Estimated by a model fitted to DFT

crystal  method  remark  interfacial work of separation [J/m2]
tungsten(110)/Sn-terminated calcium stannate (010) (orthorhombic perovskite type)  surrogate r2SCAN+rVV10  this method failed a lab check: a work of adhesion's change between two substrates  3.15
orthorhombic strontium zinc oxide (001) on top of rhombohedral yttrium oxyfluoride (0001)  surrogate r2SCAN+rVV10  -  1.48
hexagonal tantalum disilicide (10$\bar{1}$0) on top of cubic iron(110)  surrogate r2SCAN+rVV10  -  3.96
antimony(0001)/bismuth oxide (010) (bismite type)  surrogate r2SCAN+rVV10  this method failed a lab check: a work of adhesion's change between two substrates  0.27
Fm-3m YSb(100) on P3121 IrGe4(10-11)  surrogate r2SCAN+rVV10  -  1.45
tetragonal BaNb$_{7}$O$_{9}$(001) on top of hexagonal manganese antimonide (10$\bar{1}$0)  surrogate r2SCAN+rVV10  -  0.73
Pm-3m YPd3(111) on Pm-3m TmTl(110)  surrogate r2SCAN+rVV10  -  2.68
nickel(111)/Hf-terminated hafnium diboride (0001) (aluminium diboride type)  surrogate r2SCAN+rVV10  this method has passed no lab check, and failed one on pairs that react  5.38
cubic calcium(110) on top of CuAu-type NbIr(110)  surrogate r2SCAN+rVV10  -  2.27
β-Co(110) on top of cubic Ir$_{3}$Ge$_{7}$(110)  surrogate r2SCAN+rVV10  -  3.34
Pm-3n W(100) on P41212 SiO2(001)  surrogate r2SCAN+rVV10  this method failed a lab check: work of separation  3.15
Pm-3m BaSnO3(100) on I-42m Cu2ZnSiTe4(001)  surrogate r2SCAN+rVV10  -  0.98
Pnma HfSi(001) on P63/mmc V2AlC(0001)  surrogate r2SCAN+rVV10  -  4.12
Fm-3m PtIn2(111) on Fm-3m Fe3Si(111)  surrogate r2SCAN+rVV10  -  2.6
cubic tantalum carbide (100) on top of tetragonal nickel fluoride (110)  surrogate r2SCAN+rVV10  this method failed a lab check: work of separation  1.39
ζ-Fe2N-type ditungsten carbide (010) on top of body-centered cubic sodium(110)  surrogate r2SCAN+rVV10  -  1.86